Task: estimate the ML-r2SCAN result for SrCu₃Si₂ (space group P6/mmm, no. 191).
Answer: abs. cross section per particle volume (small sphere in water, 400–700 nm) 23.3 μm²/μm³

Q: What does ML-r2SCAN+U shifted to the HSE06 gap give for MnMoLu₄O₁₂ (space group C2, no. 5)?
A: The lowest photon energy with direct absorption coefficient α_dir ≥ 1 μm⁻¹ is 2.11 eV.

Task: estimate the ML-r2SCAN+rVV10 result for KTlGa2Cl8 (space group R-3).
Answer: hole eff. mass (c direction) 9.2 m0

Q: What does ML-r2SCAN give for La₃YCu₁₂Ag₂ (space group P4/nmm, no. 129)?
A: The reflectance (λ = 550 nm) is 55.5 %.

Q: What does ML-r2SCAN+rVV10 give for PdSb₂(111) [Pa3̄]/Al₂O₃(011̄2) [R3̄c]?
A: The d_min (film–substrate) is 2.24 angstrom.

Q: What does ML-r2SCAN give for MgZn₇Ga₈Te₈Pd₇Rh (space group I4/mmm, no. 139)?
A: The stiffness coefficient c13 is 53 GPa.

Task: estimate the ML-r2SCAN result for Sc₂TaC₃ (space group P4̄, no. 81).
Answer: minimum unscreened plasma frequency 3.26 eV

Q: What does ML-r2SCAN give for GaSi₄Ni₉Ge₂ (space group Cccm, no. 66)?
A: The predicted SOC-corrected band gap is 0.01 eV.

Task: estimate the ML-r2SCAN result for La₂SbCrS₆ (space group R3, no. 146).
Answer: incompressibility K 66 GPa

Task: estimate the ML-r2SCAN result for Sn2CrZn (space group P4/mmm).
Answer: spin polarization ratio at the Fermi level -3 %

Task: estimate the ML-r2SCAN result for MnV₄Ga₁₂Fe₂Rh₁₅ (space group P4/mmm, no. 123).
Answer: ε2^inter(5 eV) 7.72

Task: estimate the ML-r2SCAN result for Sr₂CaMgSn₂ (space group P4/mmm, no. 123).
Answer: reflectance (λ = 633 nm) 48.1 %

Task: estimate the ML-r2SCAN result for Zr4Ga6Hg2Ge3C3 (space group P-3m1).
Answer: resistivity–mean free path product along the best axis 17.4 ×10⁻¹⁶ Ω m²

Q: What does ML-r2SCAN with spin–orbit coupling give for Li₄WO₅ (space group P1̄, no. 2)?
A: The electronic band gap at the r2SCAN+SOC level is 3.87 eV.

Q: What does ML-r2SCAN and r2SCAN+rVV10 give for Ag₃TaSe₂S₂ (space group Cmm2, no. 35)?
A: The ionic contribution to the dielectric constant is 0.369.

Task: estimate the ML-r2SCAN+rVV10 with HSE06 band edges result for an indium-on-sulfur antisite defect in Al₂In₄S₉ (space group Pnma, no. 62) (optimal growth conditions for forming the defect) (remark: further charges may be stable).
Answer: formation energy E_f of the defect with charge 0 for a Fermi level at the top of the valence band 2.51 eV